Surrogate-model predictions

An extra Na atom between lattice sites and interstitial F side by side in α-quartz SiO2 (P3221) was studied in ML-estimated HSE06, where its binding energy associated with F_i(-1) + Na_i(-1) → F_i–Na_i(-2) equals -0.08 eV.
Within surrogate HSE06, the Be_B-Lu_B pair in bulk hexagonal BN is found to have a binding energy (positive if they attract) (Be_B(-1) + Lu_B(0) → Be_B–Lu_B(-1)) of 0.13 eV.
Within ML-estimated HSE06, a single Sc atom replacing Ga in the first coordination shell of Al at a site normally held by Ga in InGaZnO4 (P2/m) (an ordered alloy) is found to have a binding energy associated with Al_Ga(0) + Sc_Ga(0) → Al_Ga–Sc_Ga(0) of 0.04 eV.
Within ML-estimated HSE06, carbon on the nitrogen site next to a Zr_Si substitution in sinoite (Si2N2O) is found to have an energy released by the reaction C_N(+1) + Zr_Si(0) + h⁺ → C_N–Zr_Si(+2) of 0.04 eV.
Within ML-estimated HSE06, a N_i interstitial beside an extra, interstitial Li atom in monoclinic ZrO2 is found to have a charge-neutral pair binding energy of 3.14 eV.
Within estimated HSE06, a complex of substitutional Sb on the Mo sublattice and W at a Mo site in 2H-MoS2 (P63/mmc) is found to have a binding energy of the pair in charge state -1 of -0.11 eV.
Within surrogate HSE06, Li on Al's site next to Te on N's site in w-AlN is found to have a binding energy (positive if they attract) (Li_Al(-2) + Te_N(+1) → Li_Al–Te_N(-1)) of 2.24 eV.
Within ML-HSE06, O at a Ge site next to a Be_i interstitial in zinc-blende SiGe (an ordered alloy) is found to have an association energy for O_Ge(+1) + Be_i(0) → O_Ge–Be_i(+1) of 1.6 eV.
Cl substituting for O paired with substitutional Mg on the Zn sublattice in wurtzite ZnO was studied in surrogate HSE06, where its binding energy for E_F pinned at mid-gap equals -0.11 eV.
Within estimated HSE06, the 1NN complex of an interstitial H atom with one Al atom in place of a host Sr atom in tetragonal SrTiO3 is found to have a binding energy of the +1 complex of 0.33 eV.
A nearest-neighbor pair of Sn in place of one Si atom and As on the N site in β-Si3N4 (P63/m) was studied in surrogate HSE06, where its reaction energy gain for As_N(+2) + Sn_Si(0) → As_N–Sn_Si(+2) equals 0.65 eV.
Within ML-HSE06, the V_Y defect as a nearest neighbour of one Te atom in place of a host O atom in cubic Y2O3 (Ia-3) is found to have a binding energy (positive if they attract) (Te_O(+2) + v_Y(0) → Te_O–v_Y(+2)) of 5.68 eV.
The Zr_Ga-Be_i pair in monoclinic Ga2O3 was studied in ML-predicted HSE06, where its binding energy with pair and constituents neutral equals 0.18 eV.
A nearest-neighbor pair of Ge in place of one Al atom and Fe in place of one Al atom in α-Al2O3 was studied in surrogate HSE06, where its binding energy of the pair in charge state +3 equals -0.96 eV.
Within ML-predicted HSE06, the Ag_Si-As_Si pair in diamond cubic Si (Fd-3m) is found to have a binding energy (positive if they attract) (Ag_Si(0) + As_Si(+1) → Ag_Si–As_Si(+1)) of 0.59 eV.
The H interstitial with La on the In sublattice as its nearest neighbour in bixbyite In2O3 was studied in ML-estimated HSE06, where its E_B (neutral) equals 0.18 eV.